ML-r²SCAN+rVV10 gives a-Sn₀.₇₈Si₀.₁₂W₀.₀₅Al₀.₀₅O₂.₀₂₅ (remark: a learned potential made the glass) a mass density ρ_m of 5.95 g/cc.
ML-r²SCAN+rVV10 gives amorphous Zn47Ge33W17In3 oxide (remark: a learned potential made the glass) a mass density ρ_m of 5.44 g/cc.
ML-r²SCAN+rVV10 gives amorphous Ca20In22Te58 (remark: a learned potential made the glass) a mass density ρ_m of 5.04 g/cc.
ML-r²SCAN gives a-B₁₃Fe₇₃Te₁₄ (remark: a learned potential made the glass) a mass density ρ_m of 7.31 g/cc.
ML-r²SCAN+rVV10 predicts that amorphous Si91Li9 oxide (remark: a learned potential made the glass) has a mass density ρ_m of 2.24 g/cc.
ML-r²SCAN+rVV10 gives glassy La2O3–TiO2–SiO2 (29 mol% La2O3, 51.6 mol% TiO2, 19.4 mol% SiO2) (remark: a learned potential made the glass) a mass density ρ_m of 4.95 g/cc.
ML-r²SCAN+rVV10 predicts that a-Ge₃₈Se₃₄Te₂₈ (remark: a learned potential made the glass) has a mass density ρ_m of 4.87 g/cc.
ML-r²SCAN+rVV10 gives a-Zn₀.₆₅Ga₀.₂₇Sn₀.₀₈O₁.₂₁₅ (remark: a learned potential made the glass) a mass density ρ_m of 5.57 g/cc.
ML-r²SCAN predicts that Al₇Fe₂₁Ni₇₂ metallic glass (remark: a learned potential made the glass) has a mass density ρ_m of 8.26 g/cc.
ML-r²SCAN+rVV10 gives a-Ti₀.₅₇Hf₀.₂₃P₀.₂O₂.₁ (remark: a learned potential made the glass) a mass density ρ_m of 4.76 g/cc.
ML-r²SCAN+rVV10 gives a-Sn₀.₆₁Hf₀.₃₉O₂ (remark: a learned potential made the glass) a mass density ρ_m of 7.66 g/cc.
ML-r²SCAN+rVV10 predicts that amorphous Cr51Zr49 oxide (remark: a learned potential made the glass) has a mass density ρ_m of 4.80 g/cc.
ML-r²SCAN+rVV10 gives a-In₀.₄₈W₀.₄Si₀.₁₂O₂.₁₆ (remark: a learned potential made the glass) a mass density ρ_m of 6.08 g/cc.
ML-r²SCAN+rVV10 predicts that a-Sn₀.₄₈Zr₀.₂In₀.₁₇Ga₀.₁₅O₁.₈₄ (remark: a learned potential made the glass) has a mass density ρ_m of 6.23 g/cc.
ML-r²SCAN+rVV10 predicts that amorphous Si31Co25Hf24Zr20 oxide (remark: a learned potential made the glass) has a mass density ρ_m of 5.40 g/cc.
ML-r²SCAN gives a-N₅₀P₃₉Si₁₁ (remark: a learned potential made the glass) a mass density ρ_m of 3.05 g/cc.